Surrogate-model predictions

{"formula": "tetragonal Hf3Si2(110)/rhombohedral YOF(0001)", "xc": "ML-r2SCAN+rVV10", "remark": "this method failed a lab check: work of separation", "work of interfacial separation [J/m^2]": 1.28}
{"formula": "cubic SrO(100)/orthorhombic Cu2HgSiS4(010)", "xc": "ML-r2SCAN+rVV10", "work of interfacial separation [J/m^2]": 0.42}